{"formula": "Ho2Ni3Si5", "sg": "Ibam", "xc": "ML-r2SCAN", "single-crystal elastic constant C13 [GPa]": 97}
{"formula": "Ra2GaSbTe5", "sg": "Cmc2_1, orthorhombic", "xc": "ML-r2SCAN+rVV10", "single-crystal elastic constant C13 [GPa]": 24}
{"formula": "Y2TiRhPt2Zn3", "sg": "Amm2, orthorhombic", "xc": "ML-r2SCAN", "single-crystal elastic constant C13 [GPa]": 104}
{"formula": "C10H6Br2", "sg": "Cc, monoclinic", "xc": "ML-r2SCAN+rVV10", "single-crystal elastic constant C13 [GPa]": 8}